Predictions of a model fitted to DFT for known or invented materials (not simulated directly)

Compound	Functional	Remark	Electron injection barrier [eV]
1L-SnSe/Nb2CS2	ML-r²SCAN+rVV10 with HSE06 band edges	this method failed a lab check	1.57
1L-WS2/Bi(01-12)	ML-r²SCAN+rVV10 with HSE06 band edges	this method failed a lab check	0.52
1L-Bi2Se3/Rh(111)	ML-r²SCAN+rVV10 with HSE06 band edges	this method failed a lab check	-0.66
1L-PtS2/Ir(111)	ML-r²SCAN+rVV10 with HSE06 band edges	this method failed a lab check	1.27
monolayer SnO on ZrSiS	ML-r²SCAN+rVV10 with HSE06 band edges	this method failed a lab check	2.55
1L-Bi2Se3/Ag(100)	ML-r²SCAN+rVV10 with HSE06 band edges	this method failed a lab check	-0.89
1L-SnS2/Tl(10-10)	ML-r²SCAN+rVV10 with HSE06 band edges	this method failed a lab check	0.16
1L-PtS2/Ni(100)	ML-r²SCAN+rVV10 with HSE06 band edges	this method failed a lab check	1.25
1L-MoS2/ZrC(100)	ML-r²SCAN+rVV10 with HSE06 band edges	this method failed a lab check	0.17
monolayer WSe2 on Zn(10-10)	ML-r²SCAN+rVV10 with HSE06 band edges	this method failed a lab check	0.88
monolayer α-In2Se3 (tetrahedral In down) on PdTe2	ML-r²SCAN+rVV10 with HSE06 band edges	this method failed a lab check	0.70
1L-Sb2Te3/RuAl(110)	ML-r²SCAN+rVV10 with HSE06 band edges	this method failed a lab check	-0.14
monolayer BiOCl on Co(0001)	ML-r²SCAN+rVV10 with HSE06 band edges	this method failed a lab check	-0.31
monolayer WSi2N4 on NiSi2(111)	ML-r²SCAN+rVV10 with HSE06 band edges	this method failed a lab check	1.47
1L-ZrS2/TiN(100)	ML-r²SCAN+rVV10 with HSE06 band edges	this method failed a lab check	0.28
1L-HfSe2/TiN(100)	ML-r²SCAN+rVV10 with HSE06 band edges	this method failed a lab check	0.14
1L-PbI2/AuAl2(111)	ML-r²SCAN+rVV10 with HSE06 band edges	this method failed a lab check	-0.15
monolayer WSSe (Se side down) on Ta(110)	ML-r²SCAN+rVV10 with HSE06 band edges	this method failed a lab check	0.94
monolayer antimonene on Td-WTe2	ML-r²SCAN+rVV10 with HSE06 band edges	this method failed a lab check	1.32
1L-WSSe (S side down)/RhTe2	ML-r²SCAN+rVV10 with HSE06 band edges	this method failed a lab check	0.88
1L-HfS2/PtTe2	ML-r²SCAN+rVV10 with HSE06 band edges	this method failed a lab check	0.25
monolayer WS2 on Rh(110)	ML-r²SCAN+rVV10 with HSE06 band edges	this method failed a lab check	0.93
1L-SnO/Ti(10-11)	ML-r²SCAN+rVV10 with HSE06 band edges	this method failed a lab check	1.73
1L-arsenene/Sn(100)	ML-r²SCAN+rVV10 with HSE06 band edges	this method failed a lab check	0.70
1L-BiOCl/ZrSiSe	ML-r²SCAN+rVV10 with HSE06 band edges	this method failed a lab check	0.22
1L-Sb2Te3/Td-WTe2	ML-r²SCAN+rVV10 with HSE06 band edges	this method failed a lab check	0.29
1L-α-In2Se3 (tetrahedral In down)/IrTe2	ML-r²SCAN+rVV10 with HSE06 band edges	this method failed a lab check	0.96
1L-BiOI/Cd(10-10)	ML-r²SCAN+rVV10 with HSE06 band edges	this method failed a lab check	-0.42
1L-PdS2/VTe2	ML-r²SCAN+rVV10 with HSE06 band edges	this method failed a lab check	0.89
1L-SnS/Ru(11-20)	ML-r²SCAN+rVV10 with HSE06 band edges	this method failed a lab check	0.65
1L-MoTe2/TiS2	ML-r²SCAN+rVV10 with HSE06 band edges	this method failed a lab check	1.42